Estimated by a model fitted to DFT

Crystal, Theory, Remark, Work of separation [J/m²]
Fm-3m Ca(100) on Pbam PbZrO3(001), estimated r²SCAN+rVV10, this method failed a lab check: work of separation, 1.5
AlF3(11−20) (rhombohedral trifluoride type)/Ir(111) interface, estimated r²SCAN+rVV10, this method failed a lab check: a work of adhesion's change between two substrates, 0.3
Ta(110) (Im-3m)/Ti5Si4(001) (P4_12_12) stack, estimated r²SCAN+rVV10, -, 3.88
Fd-3m C(111) on P63/m Si3N4(0001), estimated r²SCAN+rVV10, -, 5
LuTaO4(010) (P2/c)/CaGeN2(110) (I-42d) stack, estimated r²SCAN+rVV10, -, 1.49
NbFeSb(100) (F-43m)/WO3(001) (P4/nmm) stack, estimated r²SCAN+rVV10, -, 1.42
Cmc21 Ag2GeS3(010) on P63/mmc TlInS2(0001), estimated r²SCAN+rVV10, -, 0.37
Cu(100) (Fm-3m)/MgAu(111) (Pm-3m) stack, estimated r²SCAN+rVV10, -, 2.49